Surrogate-model predictions

Ti(0001) on TaN-ended Ta2N(10−11) (ε-Fe2N structure) / estimated r2SCAN+rVV10 (remark: this method has passed no lab check, and failed one on pairs that react) / work of separation 4.56 J/m²
cubic GaSb(110)/tetragonal Ba2PbO4(112) interface / estimated r2SCAN+rVV10 / work of separation 1.4 J/m²
rhombohedral RbLaO2(10-14)/SnSe(010) (Cmcm) interface / estimated r2SCAN+rVV10 / work of separation 0.52 J/m²
Cu(001) in contact with Ta-terminated ε-TaN-type TaN(0001) / estimated r2SCAN+rVV10 (remark: this method has passed no lab check, and failed one on pairs that react) / work of separation 4.69 J/m²
orthorhombic Pd3S(001)/hexagonal MoC(10-10) interface / estimated r2SCAN+rVV10 / work of separation 3.23 J/m²
cubic ErSb(100)/cubic PrB6(111) interface / estimated r2SCAN+rVV10 / work of separation 1.07 J/m²
hexagonal V2AlC(0001)/cubic BaF2(110) interface / estimated r2SCAN+rVV10 (remark: this method failed a lab check: work of separation) / work of separation 0.61 J/m²
hexagonal ScB2(10-11)/cubic RuAl(110) interface / estimated r2SCAN+rVV10 / work of separation 3.98 J/m²
cubic Cr3Si(100)/cubic Co2FeGa(100) interface / estimated r2SCAN+rVV10 / work of separation 4.61 J/m²
Pt(001) in contact with Zr-terminated ZrB2(0001) / estimated r2SCAN+rVV10 (remark: this method has passed no lab check, and failed one on pairs that react) / work of separation 6.65 J/m²
tetragonal Th2N2Te(102)/cubic BaO(100) interface / estimated r2SCAN+rVV10 / work of separation 0.8 J/m²
F-43m InSb(110) on R-3m RbHoSe2(10-14) / estimated r2SCAN+rVV10 / work of separation 0.39 J/m²
cubic La(110)/rhombohedral Ni3C(11-23) interface / estimated r2SCAN+rVV10 / work of separation 3.58 J/m²
tetragonal CoPt(001)/cubic Rh2P(100) interface / estimated r2SCAN+rVV10 / work of separation 4.95 J/m²
Ce(001) in contact with Mo2C(111) / estimated r2SCAN+rVV10 (remark: this method has passed no lab check, and failed one on pairs that react) / work of separation 3.72 J/m²
cubic Co2MnGa(110)/rhombohedral AlF3(11-20) interface / estimated r2SCAN+rVV10 (remark: this method failed a lab check: work of separation) / work of separation 0.59 J/m²
Fm-3m HoS(100) on I-42m Cu2CdSnTe4(001) / estimated r2SCAN+rVV10 (remark: this method failed a lab check: work of separation) / work of separation 0.95 J/m²
cubic AuZn(110)/cubic TiC(100) interface / estimated r2SCAN+rVV10 / work of separation 2.12 J/m²
tetragonal YB4(100)/orthorhombic BaTiO3(010) interface / estimated r2SCAN+rVV10 (remark: this method failed a lab check: work of separation) / work of separation 1.13 J/m²
cubic HfC(100)/orthorhombic CdP2(010) interface / estimated r2SCAN+rVV10 (remark: this method failed a lab check: work of separation) / work of separation 0.68 J/m²
Fm-3m Cu(111) on P63/mmc Nb4AlC3(0001) / estimated r2SCAN+rVV10 / work of separation 4.07 J/m²
rhombohedral Ni3Se2(01-12)/cubic Rb2PbCl6(110) interface / estimated r2SCAN+rVV10 (remark: this method failed a lab check: work of separation) / work of separation 0.95 J/m²
cubic TmTl(111)/cubic NbIr3(100) interface / estimated r2SCAN+rVV10 / work of separation 3.92 J/m²
tetragonal SrGa4(112)/orthorhombic Ba2In2O5(100) interface / estimated r2SCAN+rVV10 (remark: this method failed a lab check: work of separation) / work of separation 2.42 J/m²